Q: What does ML-r2SCAN+U give for triclinic Zn₂MnAs₂O₈ (space group P1̄)?
A: The estimated smallest valence-to-conduction band separation at the same k-point is 1.9 eV.

Q: What does ML-HSE06 give for orthorhombic KFr₃F₄ (space group Cmmm)?
A: The estimated smallest valence-to-conduction band separation at the same k-point is 6.3 eV.

Q: What does ML-r2SCAN+rVV10 give for monoclinic La₂OBr₃ (space group C2/m)?
A: The estimated smallest valence-to-conduction band separation at the same k-point is 1.0 eV.

Q: What does ML-r2SCAN+rVV10 give for monoclinic Ca₃Cs₂Cl₈ (space group C2/m)?
A: The estimated smallest valence-to-conduction band separation at the same k-point is 5.9 eV.

Task: estimate the ML-r2SCAN+rVV10 result for Na3SbO4 (space group P63).
Answer: estimated smallest valence-to-conduction band separation at the same k-point 3.1 eV

Q: What does ML-r2SCAN give for orthorhombic Au₃CsGeS₄ (space group P2₁2₁2₁)?
A: The estimated smallest valence-to-conduction band separation at the same k-point is 2.1 eV.

Task: estimate the ML-r2SCAN+rVV10 result for Cs5NaBr6 (space group C2/m).
Answer: estimated smallest valence-to-conduction band separation at the same k-point 4.7 eV

Task: estimate the ML-r2SCAN+rVV10 result for C12H24N6O6S4 (space group P-1).
Answer: estimated smallest valence-to-conduction band separation at the same k-point 3.7 eV

Task: estimate the ML-r2SCAN result for SrMoO3(SeO3) (space group P-1).
Answer: estimated smallest valence-to-conduction band separation at the same k-point 3.2 eV

Task: estimate the ML-r2SCAN+U result for hexagonal ErBaRbF₆ (space group P6̄) (remark: 4f levels left out).
Answer: estimated smallest valence-to-conduction band separation at the same k-point 7.6 eV

Q: What does ML-r2SCAN+rVV10 give for orthorhombic Rb₃H₆I₂BrO₃ (space group Pmma)?
A: The estimated smallest valence-to-conduction band separation at the same k-point is 4.3 eV.

Task: estimate the ML-HSE06 result for tetragonal GeH₂₀C₂₂ (space group P4₂/mcm).
Answer: estimated smallest valence-to-conduction band separation at the same k-point 4.1 eV

Task: estimate the ML-r2SCAN+rVV10 result for orthorhombic Bi₂PdFr₂ (space group Cmcm).
Answer: estimated smallest valence-to-conduction band separation at the same k-point 0.9 eV

Task: estimate the ML-HSE06 result for rhombohedral Bi₃InO₆ (space group R3c).
Answer: estimated smallest valence-to-conduction band separation at the same k-point 3.6 eV

Task: estimate the ML-HSE06 result for monoclinic C₄H₁₀O₂S (space group P2₁/c).
Answer: estimated smallest valence-to-conduction band separation at the same k-point 6.8 eV

Q: What does ML-r2SCAN+U give for triclinic CuNaF₅ (space group P1̄)?
A: The estimated smallest valence-to-conduction band separation at the same k-point is 1.0 eV.